Machine-learning estimates, not calculations

{"formula": "monoclinic HfO2", "sg": "P21/c", "case": "interstitial cobalt beside a vacancy on the hafnium site", "xc": "ML-HSE06", "remark": "shallow levels aren't counted", "(-1/-2) level measured from the valence band maximum [eV]": 2.24}